Surrogate-model predictions

[ML-predicted r2SCAN] SiC [F-43m], Mg migration by the vacancy mechanism, 3C, on C's site, paired with a vacancy of C, charge -4: rate-limiting migration barrier = 4.35 eV
[ML-predicted r2SCAN] BN, 0 state of Al in interstitial configuration, hexagonal: migration energy = 0.37 eV
[estimated HSE06] C, interstitially diffusing Be in charge state 0, diamond-cubic: hopping barrier for long-range diffusion = 1.7 eV
[ML-r2SCAN] anatase TiO2, W on interstitial sites in the +3 charge state: diffusion barrier = 1.82 eV
[ML-predicted HSE06] zinc-blende ZnS, Pd atom at an interstitial site in charge state 0: migration barrier = 0.55 eV
[ML-estimated r2SCAN] MoS2 [P63/mmc], Ga migration by the interstitial mechanism, bulk 2H, charge +3: migration barrier = 1.09 eV
[estimated HSE06] GaP [F-43m], Hf_int [+4], zinc-blende: hopping barrier for long-range diffusion = 2.47 eV
[ML-r2SCAN] Si2N2O [Cmc21], interstitial tantalum diffusion, orthorhombic, charge +3: migration energy = 1.2 eV
[ML-predicted r2SCAN] θ-Al2O3, N atom at an interstitial site [+3]: migration barrier = 1.74 eV
[ML-r2SCAN] Y2O3 [Ia-3], interstitial Ga atoms in the -1 charge state, bixbyite: migration barrier = 0.99 eV
[ML-HSE06 hybrid DFT] SiGe [F-43m], vanadium migration by the interstitial mechanism, ordered zinc-blende, charge -1: migration barrier = 1.27 eV
[ML-estimated r2SCAN] GaN, Ti in interstitial configuration carrying total charge +4, wurtzite: long-range migration barrier = 1.73 eV
[ML-estimated r2SCAN] GeO2 [P3121], interstitial Co diffusion, α-quartz, charge +3: migration barrier = 0.48 eV
[ML-predicted r2SCAN] HfO2 [P21/c], interstitial W in the +1 charge state, monoclinic: migration enthalpy = 3 eV
[ML-r2SCAN] NiSi, Ag_Ni–V_Ni pair, orthorhombic: migration barrier = 2.41 eV
[surrogate HSE06] ZrO2 [P21/c], migration of interstitial ruthenium, monoclinic, charge 0: hopping barrier for long-range diffusion = 2.57 eV
[ML-predicted HSE06] CaF2 [Fm-3m], Hf migration by the interstitial mechanism, fluorite-type, charge +4: activation energy for migration = 2.52 eV
[ML-HSE06] GaSb [F-43m], substitutional Ta on the Ga sublattice diffusing with a Ga vacancy [+1], zinc-blende: kinetic barrier to long-range diffusion = 1.85 eV
[surrogate r2SCAN] ZnTe, 0 state of interstitially diffusing Zr, zinc-blende: hopping barrier for long-range diffusion = 1.36 eV
[estimated HSE06] β-Ga2O3, As(i) in the -1 charge state: activation energy for migration = 0.51 eV
[surrogate r2SCAN] MgO, Ag atom at an interstitial site in the +2 charge state, rock-salt: migration barrier = 1.02 eV
[ML-estimated HSE06] YOF, vacancy-assisted As on Y sites (with V_Y) with charge -3, rhombohedral: migration energy = 2.9 eV
[estimated r2SCAN] ZnSe [F-43m], Mo migration by the interstitial mechanism, zinc-blende, charge 0: migration energy = 0.98 eV
[ML-predicted r2SCAN] C54 TiSi2, B_Ti-V_Ti pair: migration barrier = 3.21 eV